Rough figures, taken from calculations and perturbed at random

4H-SiC in P63mc, Ga on Si's site next to a vacancy of C by approximate HSE → binding energy (positive if they attract) (Ga_Si(-1) + v_C(+2) → Ga_Si–v_C(+1)) 2.49 eV
alpha-Al2O3 in R-3c, Ca on Al's site next to Ti on Al's site by approximate HSE → transition level above valence band (-1/-2) 6.67 eV
HfO2 in Pca21, #29, N–N complex (N_O–N_O) by approximate HSE → transition level above valence band (+2/+1) 2.21 eV
α-GaN, Mn–C complex (Mn_Ga–C_Ga) by approximate HSE → transition level above valence band (+2/+1) 1.37 eV
monoclinic ZrO2 in P21/c, Nb on Zr's site next to Sr on Zr's site by approximate HSE (remark: the host may rearrange around Nb_Zr–Sr_Zr(+1)) → transition level above valence band (+1/-1) 1.33 eV
diamond cubic Si in Fd-3m, Pt on Si's site next to Te on Si's site by approximate HSE → binding energy (positive if they attract) (Pt_Si(0) + Te_Si(+2) → Pt_Si–Te_Si(+2)) 0.5 eV
cubic Sc2O3 in Ia-3, N on O's site next to a vacancy of O by approximate HSE (remark: N_O–v_O(+6) may not be converged) → transition level above valence band (+6/+4) 0.84 eV
tetragonal rutile SnO2, Zn–Zn complex (Zn_Sn–Zn_Sn) by approximate HSE (remark: the host may rearrange around Zn_Sn–Zn_Sn(0)) → binding energy (positive if they attract) (between neutral defects) 2.11 eV
cubic Y2O3 in Ia-3, #206, O–Ge complex (O_i–Ge_Y) by approximate HSE (remark: the host may rearrange around Ge_Y–O_i(+3)) → transition level above valence band (+3/+2) 0.54 eV